Estimates from a network trained on simulations.

ML-r2SCAN+rVV10 run on C10H8Cl2MnN2(101) (Pban, No. 50) finished: IP = 5.0 eV
ML-r2SCAN+rVV10 run on cubic ScAl3(110) on a rhombohedral Pt3Te4(0001) substrate (remark: this method failed a lab check) finished: work of separation per unit area = 1.4 J/m^2
ML-r2SCAN+U and HSE06 run on Na2AsSi4O10 (P-1, No. 2) finished: total (electronic + ionic) dielectric constant = 6.1
ML-PBEsol run on ScMg2Ge (P4/mmm, No. 123) finished: bulk resistivity at room temperature = 13 μΩ·cm
ML-r2SCAN+rVV10 with HSE06 band edges run on interface between Co(0001) and B-type pentoxide-type Ta2O5(110) finished: φ_Bn = 1.8 eV
ML-r2SCAN run on zinc bromide(110) (Pa-3, No. 205), from the bulk band edges finished: IP = 7.2 eV
an ML model of the study of adsorption in HSE06+D4 (starting from r2SCAN's structures) run on SeTi(112) (I41/amd, No. 141) finished: energy change on hydrogen adsorption using the HSE06 hybrid functional with Grimme's D4 dispersion = -0.5 eV
ML-r2SCAN run on CsRu19C30(0001) (P-62m, No. 189) finished: work function Φ = 1.8 eV